La6Zn5Sn (P-6m2), (20-21) surface
functional: ML-r2SCAN meta-GGA
r²SCAN ΔE_ads(O): -3.10 eV

BaGeSiS4 (P21/m), N on S's site
functional: ML-r2SCAN+rVV10 with HSE06 band edges
remark: further charges may be stable
ε(-1/0) − Ev: 1.09 eV

amorphous Al0.5Si0.5O1.07N0.46/Si insulator-semiconductor interface
functional: ML-r2SCAN with hybrid band edges
remark: a learned potential made the glass; this method failed a lab check
conduction band step from Si to Al0.5Si0.5O1.07N0.46: 1.78 eV

Fe2Cr2O9 (P-1, no. 2)
functional: ML-r2SCAN+U
remark: without LO-TO splitting
highest-frequency Γ mode without LO–TO splitting: 1017 cm^-1